{"compound": "S2Si4Pt3", "space_group": "Cmce", "method": "ML-r²SCAN", "solar absorptivity of the opaque material [%]": 54.2}
{"compound": "Ti4Ga11", "space_group": "P-1", "method": "ML-r²SCAN", "Debye temperature (Θ_D) [K]": 401}
{"compound": "La4ZnGa6Ag", "space_group": "P-3m1", "method": "ML-r²SCAN", "root-mean-square Fermi velocity [×10⁵ m/s]": 3.47}
{"compound": "Hf₂Sc₄AlSnIr₈", "space_group": "Cmce, no. 64", "method": "ML-r²SCAN", "ratio of absorption cross-section to particle volume for a small sphere suspended in water at wavelengths of 400 to 700 nm [μm²/μm³]": 14.9}
{"compound": "CsTl₂ZnF₅", "space_group": "Immm, no. 71", "method": "ML-r²SCAN + spin-orbit coupling", "hole-band spin splitting [meV]": 0.00}
{"compound": "GdAuCl₄", "space_group": "P4₂/ncm, no. 138", "method": "ML-r²SCAN+rVV10 shifted to the HSE06 gap", "refractive index in the long-wavelength limit": 1.93}
{"compound": "Ni4Pt3Ag", "space_group": "I4/mmm", "method": "ML-r²SCAN", "Q_LSP (−ε′/ε″) at 633 nm": 0.71}
{"compound": "P63/mmc Co(0001) on Fm-3m Ac(111)", "method": "ML-r²SCAN+rVV10", "contact potential difference Φ(Co) − Φ(Ac) [eV]": 1.98}
{"compound": "La₅AlSn₃", "space_group": "P6₃/mcm, no. 193", "method": "ML-r²SCAN", "best-axis ρλ [×10⁻¹⁶ Ω m²]": 17.8}
{"compound": "CsFe₃W₂O₁₁", "space_group": "P321, no. 150", "method": "ML-r²SCAN+U", "net magnetization [T]": 0.002}
{"compound": "InP", "space_group": "F4̄3m, no. 216", "system": "S at the P position, in the growth that favours it most", "method": "ML-r²SCAN+rVV10 with HSE06 band edges", "remark": "further charges may be stable", "ΔE_f(q = -1) with the Fermi energy at the VBM [eV]": 3.04}
{"compound": "CaRh₂Ge₃", "space_group": "Cmcm, no. 63", "method": "ML-r²SCAN", "mean atomic volume [Å³ per atom]": 17.9}
{"compound": "Ba3InP3", "space_group": "Cmce", "method": "ML-r²SCAN", "net magnetic moment μ [μB per atom]": 0.000}
{"compound": "Li₂CaPa₂O₇", "space_group": "I4/mmm, no. 139", "method": "ML-r²SCAN shifted to the HSE06 gap", "birefringence in the long-wavelength limit": 0.047}
{"compound": "Ir₂InSn₈", "space_group": "Cmmm, no. 65", "method": "ML-r²SCAN", "imaginary part of the dielectric constant due to interband transitions at 1 eV": 44.9}
{"compound": "SrMn2(PO4)2", "space_group": "R-3", "method": "ML-r²SCAN+U", "Θ_CW [K]": -92}
{"compound": "Al₃ZnIn₂", "space_group": "P4/mmm, no. 123", "method": "ML-r²SCAN", "L* (CIELAB colour)": 95.5}
{"compound": "Rb₃Nb₆Tl₆Se₂₂S₁₁", "space_group": "P3̄, no. 147", "method": "ML-r²SCAN+rVV10 shifted to the HSE06 gap", "photon energy at which the direct absorption coefficient reaches 10 μm⁻¹ [eV]": 2.02}
{"compound": "Ta2Ti3AlAs2C3", "space_group": "P-1", "method": "ML-r²SCAN", "imaginary part of the dielectric constant due to interband transitions at 1 eV": 31.8}
{"compound": "non-crystalline Ag₂₄S₂₈Te₄₈", "method": "ML-r²SCAN+rVV10", "remark": "a learned potential made the glass", "average number of nearest neighbors per atom": 3.6}
{"compound": "LaDyPt₂Ga", "space_group": "I4̄m2, no. 119", "method": "ML-r²SCAN", "L* (CIELAB colour)": 73.7}
{"compound": "Rb7NaGa7H29", "space_group": "P21", "method": "ML-r²SCAN", "elastic stiffness C12 [GPa]": 5}
{"compound": "K₃Sc₃UTe₈", "space_group": "R3̄m, no. 166", "method": "ML-r²SCAN+rVV10", "vibrational free energy at 50 K [meV/atom]": 20.1}
{"compound": "Mn3Cr2Si3O12", "space_group": "Ia-3d", "method": "ML-r²SCAN+U shifted to the HSE06 gap", "Abbe's number": 45.5}